# Estimates from a network trained on simulations for real and hypothetical materials (not calculations)

Task: estimate the ML-HSE06+SOC result for the InAlSb (In content 87.5%)/In0.125Al0.1875Ga0.6875Sb heterojunction, (001) orientation, at the in-plane lattice constant of InP (remark: this method failed a lab check).
Answer: hole barrier from the first layer into the second 0.25 eV

Task: estimate the ML-r2SCAN+rVV10 result for 1L GeS contacted by Ni(100).
Answer: unrelaxed work of separation 3.51 J/m²